Estimated by a model fitted to DFT

rutile GeO₂, C_O-V_Ge pair | surrogate DFT-HSE06 | binding energy (positive if they attract) (C_O(0) + v_Ge(-4) → C_O–v_Ge(-4)): 0.7 eV